Machine-learning estimates (not first-principles results).

1. ordered Ba$_{0.5}$Sr$_{0.5}$Ti$_4$P$_6$O$_{24}$ (P$\bar{1}$): ML-r2SCAN shifted to the HSE06 gap birefringence at long wavelengths 0.0225
2. C$_9$H$_6$O$_4$Mg (P2$_1$/c): ML-r2SCAN+rVV10 shifted to the HSE06 gap birefringence at long wavelengths 0.40